# Neural-network predictions for possibly hypothetical materials

| crystal | space group | functional | remark | result |
|---|---|---|---|---|
| triclinic Mn$_{10}$O$_{11}$ | P-1 | ML-r²SCAN+U and HSE06 | - | high-frequency dielectric constant ε$_∞$ 5.16 |
| NdGa$_2$ (10-12)/CuScO$_2$ (10-10) contact | - | ML-r²SCAN+rVV10 with HSE06 band edges | this method failed a lab check; 4f levels left out | n-type barrier height 1.25 eV |